Estimated by a model fitted to DFT

TaN [P-6m2], substitutional O on the Ta sublattice diffusing with a Ta vacancy, WC-type / ML-estimated r2SCAN / migration enthalpy 4.12 eV
GeO2 [P3121], interstitial P atoms carrying total charge +1, α-quartz / ML-estimated HSE06 / kinetic barrier to long-range diffusion 1.24 eV
WS2, diffusing Hf interstitials [0], bulk 2H / surrogate HSE06 / migration barrier 1.56 eV
bixbyite Y2O3, +1 state of the interstitial P atom / ML-r2SCAN / migration barrier 1.46 eV
ZrO2 [P21/c], interstitial Nb in charge state +5, monoclinic / ML-r2SCAN / migration barrier 2.23 eV
fcc Ir, Cr(Ir) diffusing via V(Ir) / estimated r2SCAN / activation energy for migration 2.37 eV
Ga2O3, Nb_Ga with a neighbouring V_Ga [-1], β-phase / ML-estimated r2SCAN / migration enthalpy 2.62 eV
GaSb, Ti(i) [+2], zinc-blende / estimated r2SCAN / migration energy 1.22 eV
ZnS, Sn_Zn + V_Zn complex in charge state 0, zinc-blende / ML-r2SCAN / hopping barrier for long-range diffusion 1.64 eV
zinc-blende CdTe, Se on the Te site paired with a Te vacancy [-2] / ML-estimated r2SCAN / migration barrier 1.9 eV
ZnTe [F-43m], interstitial Ta diffusion, zinc-blende, charge +4 / estimated HSE06 / diffusion barrier 1.66 eV
α-Al2O3, N in interstitial configuration carrying total charge +1 / estimated HSE06 / hopping barrier for long-range diffusion 2.73 eV
tetragonal SnO [P4/nmm], interstitial vanadium diffusion, q=+1 / ML-estimated r2SCAN / migration barrier 0.78 eV
InGaAs2 [P-4m2], interstitial Ti [+1], ordered zinc-blende / ML-r2SCAN / hopping barrier for long-range diffusion 0.96 eV
HfO2 [P21/c], Cr migration by the interstitial mechanism, monoclinic, charge +2 / surrogate r2SCAN / migration barrier 2.89 eV
4H-SiC, Co_Si bound to a nearest-neighbour Si vacancy with charge +1 / estimated r2SCAN / migration enthalpy 4.96 eV
CaF2 [Fm-3m], -1 state of Y on the Ca site paired with a Ca vacancy, fluorite-type / estimated r2SCAN / migration barrier 2.62 eV
BAs, +1 state of H on interstitial sites, zinc-blende / estimated r2SCAN / migration barrier 0.74 eV
wurtzite GaN, B interstitial in the -1 charge state / ML-HSE06 / migration barrier 1.83 eV
diamond, H_C–V_C complex [-1] / ML-predicted r2SCAN / migration barrier 4.07 eV
In2O3 [Ia-3], interstitial Cr diffusion, bixbyite, charge +1 / surrogate r2SCAN / activation energy for migration 0.79 eV
TiO2, Cr interstitial carrying total charge +6, rutile / estimated HSE06 / migration barrier 1.03 eV
α-quartz SiO2, interstitial Cr atoms with charge +1 / ML-HSE06 / hopping barrier for long-range diffusion 0.39 eV
ZrSiO4, +3 state of diffusing Sb interstitials, zircon-type / surrogate r2SCAN / energy barrier for diffusion (excluding formation) 1.5 eV
rhombohedral YOF, interstitially diffusing Sb carrying total charge +5 / ML-predicted r2SCAN / migration enthalpy 2.91 eV
orthorhombic YF3, diffusing Br interstitials in charge state -1 / surrogate HSE06 / diffusion barrier 0.73 eV
Si, +2 state of vacancy-assisted N on Si sites (with V_Si), diamond-cubic / estimated r2SCAN / hopping barrier for long-range diffusion 2.87 eV